These calculated values have been blurred a little, so none is exact.

Approximate r2SCAN upper bound on the migration barrier (in all three dimensions) for diffusion of Ti-site Au via Ti vacancies in hexagonal Ti (P63/mmc, hcp): about 0.86 eV.
Property: upper bound on the migration barrier (within the (1 0 0) plane); system: Sc migration by the vacancy mechanism in Al2O3 (C2/m, θ-phase, on Al's site, paired with a vacancy of Al, charge -3); approximate r2SCAN value: about 3.0 eV.
The short answer is that the approximate r2SCAN upper bound on the migration barrier (in all three dimensions) for Cu hopping between interstitial positions in hexagonal BeO (P63mc, wurtzite, neutral, unpaired electrons: 1) is 1.06 eV.
Note on F migration by the interstitial mechanism in SnO (P4/nmm, tetragonal, charge -1): upper bound on the migration barrier (in all three dimensions) with approximate r2SCAN is 1.18 eV.
Q: What is the approximate r2SCAN upper bound on the migration barrier (in all three dimensions) for diffusion of O-site N via O vacancies in rhombohedral LiTaO3 (R3c, rhombohedral, +1 charge state)? A: about 1.91 eV.
The approximate r2SCAN data give the upper bound on the migration barrier (in all three dimensions) for Hf hopping between interstitial positions in tetragonal SnO2 (P42/mnm, rutile, +4 charge state) as 1.9 eV.
The approximate r2SCAN prediction for the upper bound on the migration barrier (in all three dimensions) of Zn hopping between interstitial positions in hexagonal WSe2 (P63/mmc, bulk 2H, neutral) is about 4.0 eV.
